Surrogate-model predictions

crystal  space group  case  functional  result
wurtzite gallium(III) nitride  -  Y–vacancy defect pair (Y_Ga–V_Ga)  ML-estimated HSE06 hybrid DFT  pairing energy (positive if bound) for neutral pair from neutral constituents 0.57 eV
w-aluminium nitride  -  Fe–Zr defect pair (Fe_Al–Zr_Al)  estimated HSE06 hybrid DFT  pairing energy (positive if bound) for Fe_Al′ + Zr_Al^{×} -> (Fe_Al–Zr_Al)′ 0.64 eV
monoclinic gallia  -  Ag–vacancy defect pair (Ag_Ga–V_O)  surrogate HSE06 hybrid DFT  pairing energy (positive if bound) for Ag_Ga′ + V_O^{••} -> (Ag_Ga–V_O)^{•} 1.87 eV
monoclinic ZrO2  P21/c  interstitial H next to interstitial Li  surrogate HSE06 hybrid DFT  pairing energy (positive if bound) for H_i^{•} + Li_i^{•} -> (H_i–Li_i)^{••} -0.04 eV
A-lanthanum(III) oxide  -  Cl–Mo defect pair (Cl_O–Mo_La)  surrogate HSE06 hybrid DFT  pairing energy (positive if bound) for Cl_O′ + Mo_La′′′ -> (Cl_O–Mo_La)′′′′ 1.56 eV
ceria (cerium(IV) oxide)  -  Mo–Zn defect pair (Mo_Ce–Zn_Ce)  ML-estimated HSE06 hybrid DFT  pairing energy (positive if bound) for Mo_Ce^{••} + Zn_Ce′ -> (Mo_Ce–Zn_Ce)^{•} 0.8 eV
3C-carborundum  #216  As–Na defect pair (As_Si–Na_i)  ML-HSE06 hybrid DFT  pairing energy (positive if bound) for As_Si^{•} + Na_i^{•} + 2 e⁻ -> (As_Si–Na_i)^{×} -0.21 eV
wurtzite zinc(II) oxide  -  Hf–H defect pair (Hf_Zn–H_i)  estimated HSE06 hybrid DFT  pairing energy (positive if bound) for Fermi level in the middle of the gap -0.91 eV
InGaZnO4  P2/m  Sn on Zn's site next to Zr on Ga's site, an ordered alloy  estimated HSE06 hybrid DFT  pairing energy (positive if bound) for Sn_Zn^{•} + Zr_Ga^{•} + e⁻ -> (Sn_Zn–Zr_Ga)^{•} -0.16 eV
hafnium zirconate  #7  As–Ge defect pair (As_O–Ge_Hf), an ordered alloy  estimated HSE06 hybrid DFT  pairing energy (positive if bound) for neutral pair from neutral constituents 1.36 eV
germanium-I  -  Ag–Li defect pair (Ag_Ge–Li_i)  ML-estimated HSE06 hybrid DFT  pairing energy (positive if bound) for Ag_Ge′ + Li_i^{•} -> (Ag_Ge–Li_i)^{×} 0.6 eV
bixbyite indium sesquioxide  #206  S–H defect pair (S_O–H_i)  ML-predicted HSE06 hybrid DFT  pairing energy (positive if bound) for S_O^{••••} + H_i^{•} -> (S_O–H_i)^{•••••} -1 eV
zinc telluride  #216  Mg incorporated on the Zn sublattice complexed with an interstitial vanadium atom  ML-estimated HSE06 hybrid DFT  pairing energy (positive if bound) for Fermi level in the middle of the gap 0.19 eV
HfSiO4  I41/amd  Ag on Si's site next to La on Hf's site  estimated HSE06 hybrid DFT  pairing energy (positive if bound) for neutral pair from neutral constituents 0.8 eV
cubic gallium(III) antimonide  -  As–Se defect pair (As_Ga–Se_Sb)  estimated HSE06 hybrid DFT  pairing energy (positive if bound) for Fermi level at the conduction band minimum 0.6 eV
bixbyite yttrium(III) oxide  -  Si–C defect pair (Si_Y–C_i)  ML-HSE06 hybrid DFT  pairing energy (positive if bound) for Si_Y^{•} + C_i′′ -> (Si_Y–C_i)′ 2.32 eV